Estimates, from a fitted model

For each compound: ML-estimated electrical resistivity [μΩ cm]; ML-estimated rigidity [GPa]; ML-estimated formation enthalpy per atom [eV/atom]; ML-estimated total thermal conductivity [W m⁻¹ K⁻¹]; ML-estimated bulk modulus [gigapascals]
Ta0.25Nb0.75C0.994 is 36 210 -0.73 51 310
GaMn$_{2}$P is 130 58 -0.44 9.2 100
TbCo2B2Ir is 35 120 -0.56 26.5 230
K$_{0.25}$Rb$_{0.75}$Ni$_{2}$Se$_{2}$ is 200 16 -0.63 3.05 36
VTeSe (#12) is 320 17 -0.58 2.86 41
Cu$_{5}$S$_{3}$ (#140) is 120 29 -0.26 2.88 90
MgZr$_{2}$C is 47 60 -0.58 23.4 100
Fm-3m Co2ErSi is 50 78 -0.64 20.2 150